Rough figures, taken from calculations and perturbed at random

| Crystal | Space group | System | Method | Remark | Result |
|---|---|---|---|---|---|
| α-Al2O3 | - | vacancy on the O sublattice and C at a site normally held by O side by side | approximate HSE06 | C_O–v_O(+5) can rearrange into a lower defect; C_O–v_O(+5) may not be converged; C_O–v_O(+4) may not be converged | transition level above valence band (+5/+4) 1.42 eV |
| 3C-SiC | - | complex of boron replacing a carbon atom and boron substituting for silicon | approximate HSE06 | - | (0/-1) level measured from the valence band maximum 1.7 eV |
| monoclinic HfO2 | - | Ta on Hf's site | approximate HSE06 | - | transition level above valence band (0/-1) 4.87 eV |
| wurtzite AlN | - | C on the N sublattice directly beside a single Li atom replacing Al | approximate HSE06 | C_N–Li_Al can rearrange into a lower defect | location of ε(-1/-2) above the valence band edge 1.8 eV |
| Hf0.5Zr0.5O2 in hafnia's polar orthorhombic form, with Hf and Zr in alternate (001) planes | - | aluminum in place of one hafnium atom paired with aluminum replacing a zirconium atom | approximate HSE06 | the host may rearrange around Al_Hf–Al_Zr(0) | position of the 0/-2 level above the VBM 1.29 eV |
| CaF2 | Fm-3m | nearest-neighbor pair of a F interstitial and an Y_Ca substitution | approximate HSE06 | the host may rearrange around Y_Ca–F_i(-1) | transition level above valence band (0/-1) 8.69 eV |
| hafnon, HfSiO4 | - | H_i defect as a nearest neighbour of the O vacancy | approximate HSE06 | - | thermodynamic -1/-2 level above the valence band 5.97 eV |
| 3C-GaP | - | Zn on Ga's site next to a vacancy of Ga | approximate HSE06 | the host may rearrange around Zn_Ga–v_Ga(-2); Zn_Ga–v_Ga can rearrange into a lower defect | thermodynamic charge transition level (-2/-3) from the valence band 0.75 eV |
| Si-I | - | antimony at a silicon site paired with a silicon interstitial | approximate HSE06 | the host may rearrange around Sb_Si–Si_i(-1) | ε(0/-1) − E_V 1 eV |
| monoclinic ZrO2 | - | Ge_Zr substitutional defect adjacent to the Ti_Zr substitutional defect | approximate HSE06 | - | (+1/0) level measured from the valence band maximum 0.67 eV |
| crystalline InGaZnO4, with Ga and Zn ordered in rows | - | Zn on Ga's site | approximate HSE06 | - | +1/0 charge-state transition energy above the VBM 0.03 eV |